# Estimates from a network trained on simulations for materials that may not exist (not first-principles results)

According to ML-HSE06, CsZnInI₄ (P2₁/m) has an estimated band gap Eg of 3.5 eV. According to ML-HSE06, Ag₈AuV₇F₄₈ (C2/m) has an estimated band gap Eg of 1.0 eV. At the ML-HSE06 level, LiFrPd₂F₆ (R3) shows an estimated band gap Eg of 3.7 eV. At the ML-HSE06 level, Sc₂V₂N₅ (P1) shows an estimated band gap Eg of 1.1 eV. According to ML-GW (G0W0@HSE06), Ba₂Sr₃BePb₂F₁₆ (I4/mmm) has an estimated band gap Eg of 8.7 eV. According to ML-HSE06, CeY₂Tl₂Se₂S₈ (P2₁/c) has an estimated band gap Eg of 1.2 eV. According to ML-HSE06, NSbW (P1̄) has an estimated band gap Eg of 0.0 eV. At the ML-HSE06 level, NaCa₁₄Ru(O₂)₁₆ (Imm2) shows an estimated band gap Eg of 2.6 eV. According to ML-HSE06, Tl₂PaF₆ (P2₁/c) has an estimated band gap Eg of 2.8 eV. According to ML-evGW0, Mg₂Ga₂TeS₄ (P3̄m1) has an estimated band gap Eg of 1.2 eV. At the ML-HSE06 level, In₈W(TaF₆)₇F₆ (P1̄) shows an estimated band gap Eg of 1.7 eV. According to ML-HSE06, ScTa3S6 (P63/mcm) has an estimated band gap Eg of 0.6 eV. At the ML-HSE06 level, ScPaPdO₆ (P3̄1c) shows an estimated band gap Eg of 3.2 eV. According to ML-HSE06, PbTcS₃ (R3̄c) has an estimated band gap Eg of 1.2 eV. At the ML model of an optimally tuned hybrid with spin-orbit coupling level, KSb₂S₄ (P1̄) shows an estimated band gap Eg of 2.2 eV. At the ML-HSE06 level, CaMgZnN₂ (P3m1) shows an estimated band gap Eg of 2.5 eV. At the ML-DD-r²SCANH with spin-orbit coupling level, ordered Mg₀.₇₅Cd₀.₂₅O (P4/mmm) shows an estimated band gap Eg of 4.2 eV. At the ML-HSE06 level, Cs₂Ba₅La₂Bi₂Sb₄ (I4̄) shows an estimated band gap Eg of 1.3 eV. According to ML-HSE06, Fe₁₅Co₃Pd₂N₈ (P3m1) has an estimated band gap Eg of 0.0 eV. At the ML-HSE06 level, C6H4Cl2VSe2 (P63) shows an estimated band gap Eg of 3.0 eV. According to ML-HSE06, Tl₁₂Br₃ClF₈ (C2) has an estimated band gap Eg of 3.1 eV. At the ML-HSE06 level, Ba₄MnGa₂S₆F₄ (Cmce) shows an estimated band gap Eg of 3.7 eV. According to ML-HSE06, TlAcSe2 (R-3m) has an estimated band gap Eg of 2.3 eV. At the ML-HSE06 level, CsTa4Si8N16 (P-6m2) shows an estimated band gap Eg of 0.0 eV. According to ML-HSE06, CsTl₂AgCl₄ (Cmcm) has an estimated band gap Eg of 3.6 eV. At the ML-HSE06 level, Lu₂CuAl₄O₁₀ (P2₁/c) shows an estimated band gap Eg of 3.7 eV. According to ML-HSE06+D3, Ga5BiSn4 (R3m) has an estimated band gap Eg of 0.0 eV. According to ML-HSE06, Ag₆SeF₁₂ (R3̄) has an estimated band gap Eg of 0.0 eV. According to ML-HSE06, CsMoAuSe₄ (Pmma) has an estimated band gap Eg of 1.7 eV. According to ML-HSE06, CuMn16Ge7O56 (R-3) has an estimated band gap Eg of 1.4 eV. According to ML-HSE06, Ca₂InGaO₅ (F4̄3m) has an estimated band gap Eg of 3.3 eV. At the ML-HSE06 level, BaMnP2O8 (P21/c) shows an estimated band gap Eg of 3.2 eV.